Machine-learning estimates, not calculations

| formula | method | remark | work of separation (WoS) [J m⁻²] |
|---|---|---|---|
| K3Bi(0001) on a ZnTiO3(0001) substrate | ML-r²SCAN+rVV10 | - | 0.9 |
| Fm-3m Co2FeAl(110) on Pnnm InS(100) | ML-r²SCAN+rVV10 | this method failed a lab check: work of separation | 1.8 |
| Mg(0001) on a Ta2C(01-11) substrate | ML-r²SCAN+rVV10 | - | 2.6 |
| W2C(010) on a TaB2(0001) substrate | ML-r²SCAN+rVV10 | - | 5.6 |
| ZnTe(100) on an IrAs3(100) substrate | ML-r²SCAN+rVV10 | - | 0.8 |
| ScNi2(110) on a Ti2N(110) substrate | ML-r²SCAN+rVV10 | - | 4.8 |
| BaNb4O6(001) on a NdN(100) substrate | ML-r²SCAN+rVV10 | this method failed a lab check: work of separation | 1.5 |
| V3Si(100) on a NbAs(103) substrate | ML-r²SCAN+rVV10 | - | 3 |
| TaGe2(0001) on an Y5Ge3(0001) substrate | ML-r²SCAN+rVV10 | - | 2.6 |
| P212121 As2O5(100) on Fd-3m ZnGa2O4(100) | ML-r²SCAN+rVV10 | - | 1.7 |
| Pm-3m TmAu(111) on P42/nmc HfO2(001) | ML-r²SCAN+rVV10 | this method failed a lab check: work of separation | 1.8 |
| Pa-3 CuS2(110) on P42/mnm MnF2(100) | ML-r²SCAN+rVV10 | this method failed a lab check: work of separation | 0.5 |
| I4/mmm SrGa4(101) on P63/mmc PtSn(10-10) | ML-r²SCAN+rVV10 | - | 1.7 |
| Fm-3m CaF2(111) on F-43m BeS(111)B | ML-r²SCAN+rVV10 | - | 1 |
| P63/mmc NbSe2(0001) on P42/mnm GeO2(101) | ML-r²SCAN+rVV10 | this method failed a lab check: work of separation | 0.3 |
| ZnO(10-10) on a MnTe(10-12) substrate | ML-r²SCAN+rVV10 | - | 1 |
| bcc W(111) on a TaN(10-11) [P-6m2] substrate | ML-r²SCAN+rVV10 | - | 5.4 |
| FeNi3(111) on a Ta2Si(112) substrate | ML-r²SCAN+rVV10 | - | 4.6 |
| TiSi2(001) [Cmcm] on a FeCo(110) substrate | ML-r²SCAN+rVV10 | - | 4 |
| CdSnAs2(100) on a Ba2CaWO6(110) substrate | ML-r²SCAN+rVV10 | - | 0.6 |
| Ca3BiN(110) on a Li2CN2(101) substrate | ML-r²SCAN+rVV10 | - | 0.5 |
| Pnna SnWO4(010) on Fm-3m Li2O(111) | ML-r²SCAN+rVV10 | - | 0.2 |
| HfC(100) on a TeO3(11-20) substrate | ML-r²SCAN+rVV10 | this method failed a lab check: work of separation | 3.5 |
| Ni3N(10-11) on a Ta2Se(001) substrate | ML-r²SCAN+rVV10 | - | 1.8 |